Sample: Ta0.5Hf0.6N0.5O1.4 (P21/c, no. 14). Known ML-estimated fundamental gap: 0.14 electron volts.

Room-temperature ML-estimated zero-frequency dielectric constant of NbNdCa2O6: 31